Estimates, from a fitted model

Recall that the ML-estimated modulus of compression of F8K3Nb is 25.5 GPa.

Near room temperature, the ML-estimated compression modulus of Mn0.1935Cr0.0215Fe0.762O is 130 GPa.

The ML-estimated bulk modulus K shown by Mg2SiRh (P63/mmc, no. 194) is 104 gigapascals.

In the case of Ba(SbF6)F (P-1, no. 2), the room-temperature ML-estimated bulk modulus is 36.9 GPa.

Bear in mind that GdSi2 has an ML-estimated bulk modulus B of 99 GPa.

Cs2ZnO2 datasheet
ML-estimated bulk modulus (typ.): 34.0 GPa

The ML-estimated bulk modulus of Li2MnSiF8 is usually quoted as 80 GPa.

As a reference point, NbInSbC has an ML-estimated modulus of compression of 90 GPa.